{"compound": "interface of PbHfO3 with KTaO3, (001) orientation, at the in-plane lattice constant of PrScO3", "method": "an ML model of a dielectric-dependent hybrid+SOC", "remark": "this method failed a lab check", "VBO (PbHfO3 − KTaO3) [eV]": 0.86}
{"compound": "interface of β-Al0.75In0.5Ga0.75O3 with β-AlGa0.5In0.5O3, (001) orientation, at the in-plane lattice constant of β-Al0.5Ga1.5O3", "method": "an ML model of a dielectric-dependent hybrid+SOC", "remark": "this method failed a lab check", "VBO (β-Al0.75In0.5Ga0.75O3 − β-AlIn0.5Ga0.5O3) [eV]": 0.07}